Estimated by a model fitted to DFT

{"formula": "monoclinic ZrO2", "sg": "P21/c", "case": "1NN complex of P on the O sublattice with Sr at a site normally held by Zr", "xc": "surrogate HSE06", "remark": "shallow levels aren't counted", "transition level above valence band (+5/+3) [eV]": 1.58}
{"formula": "4H-SiC", "case": "missing C atom paired with interstitial F", "xc": "ML-HSE06", "remark": "shallow levels aren't counted", "thermodynamic +2/+1 level above the valence band [eV]": 0.5}